Estimates from a network trained on simulations for materials that may not exist (not simulated directly)

With ML-r²SCAN, we obtain for MnAg₄Al₃ (I4/mmm) a light transmittance τ_v of a 10 nm layer of 21.5 %.
With ML-r²SCAN, we obtain for SrPdP (P-6m2) a light transmittance τ_v of a 10 nm layer of 48.0 %.
Calculations on Ni₃InSn₂ (Cmcm) with ML-r²SCAN yield a light transmittance τ_v of a 10 nm layer of 36.5 %.
Calculations on Ti₂TcCo (Fm3̄m) with ML-r²SCAN yield a light transmittance τ_v of a 10 nm layer of 13.0 %.
With ML-r²SCAN, we obtain for Cr4Pd15Co (P4/mmm) a light transmittance τ_v of a 10 nm layer of 24.1 %.
Calculations on GaAg₃Sn₂Pt₆ (P4mm) with ML-r²SCAN yield a light transmittance τ_v of a 10 nm layer of 27.2 %.
Calculations on CaRu3Si7 (R-3c) with ML-r²SCAN yield a light transmittance τ_v of a 10 nm layer of 31.0 %.
With ML-r²SCAN, we obtain for Ca₂Pd₇Al₁₂ (P6̄) a light transmittance τ_v of a 10 nm layer of 26.8 %.